Properties predicted by machine learning for possibly hypothetical materials (not simulated directly)

[ML-DFT (r2SCAN)] Ca2NiIr2 [Immm, orthorhombic]: electrical resistivity times electron mean free path (ρ·λ) for transport along the best axis = 8 ×10⁻¹⁶ Ω m²
[ML-DFT (r2SCAN)] Ba7Cu(BO3)6 [R-3, rhombohedral]: electrical resistivity times electron mean free path (ρ·λ) for transport along the best axis = 111 ×10⁻¹⁶ Ω m²